Estimated by a model fitted to DFT

formula & symmetry & case & theory & remark & result \\
\hline
monoclinic ZrO2 & - & nearest-neighbor pair of interstitial Cu and La at a Zr site & ML-estimated HSE06 & shallow levels aren't counted & E_C − ε(0/-2) 0.47 eV \\
diamond-cubic Ge & - & N_Ge substitutional defect with substitutional Ru on the Ge site as its nearest neighbour & ML-predicted HSE06 & - & binding energy (positive if they attract) (N_Ge(-1) + Ru_Ge(0) → N_Ge–Ru_Ge(-1)) 1.39 eV \\
wurtzite AlN & - & one Te atom in place of a host N atom next to the Zn-on-Al substitution & surrogate HSE06 & - & binding energy (positive if they attract) (Te_N(+1) + Zn_Al(0) → Te_N–Zn_Al(+1)) 1.73 eV \\
silicon & - & interstitial Si in the first coordination shell of one Cu atom in an interstitial position & ML-estimated HSE06 & - & neutral-state association energy 1.43 eV \\
SiC & F-43m & indium migration by the vacancy mechanism, 3C, on Si's site, paired with a vacancy of Si, charge -2 & ML-estimated r2SCAN & - & energy barrier for diffusion (excluding formation) 4.1 eV \\
monoclinic HfO2 & P21/c & F_i defect and a single Nb atom replacing Hf on neighbouring sites & ML-predicted HSE06 & - & binding energy at E_F = mid-gap 0.35 eV \\
bulk 2H-MoS2 & - & interstitial Fe atom next to interstitial Ni & estimated HSE06 & shallow levels aren't counted & +2/+1 thermodynamic level (from VBM) 0.47 eV \\
Si2N2O & Cmc21 & Ti on the Si site beside Cd substituting for Si & ML-estimated HSE06 & - & binding energy of the pair in charge state -1 0.38 eV \\
2H-WS2 & - & substitutional Ti on the W site and the Fe_i defect side by side & ML-HSE06 & shallow levels aren't counted & E(+1/0) − E_VBM 0.03 eV \\
β-Si3N4 & - & one Ge atom in place of a host Si atom next to In occupying one Si site & ML-estimated HSE06 & shallow levels aren't counted & ε(-1/-3) above the valence band maximum 5.06 eV \\
wurtzite GaN & - & N interstitial and the Li interstitial side by side & surrogate HSE06 & shallow levels aren't counted & transition level above valence band (+1/0) 1.72 eV \\
cubic BN & - & interstitial Cr atoms in charge state 0 & estimated HSE06 & - & migration barrier 1.69 eV \\